# A fitted model's guesses for known or invented materials (not simulated directly)

Formula & Symmetry & Method & Result \\
\hline
Ti6AuSn (201) & Pm-3 & ML-PBEsol & work function 4.00 eV \\
Ba4PdIn & P21/m & ML-r2SCAN & phonon-limited resistivity at 300 K 167 μΩ cm \\